Predictions of a model fitted to DFT for real and hypothetical materials (not calculations)

WMoS4 (Amm2), Re on W's site, in the growth that favours it most by ML-r²SCAN+rVV10 with HSE06 band edges (remark: further charges may be stable) → formation energy E_f of the defect with charge +1 for a Fermi level at the top of the valence band -0.04 eV
BaSi₆ON₈ (Imm2), Ru substitutional on Si, growth conditions most conducive to defect formation by ML-r²SCAN with HSE06 band edges (remark: further charges may be stable) → formation energy E_f of the defect with charge +1 for a Fermi level at the top of the valence band 1.95 eV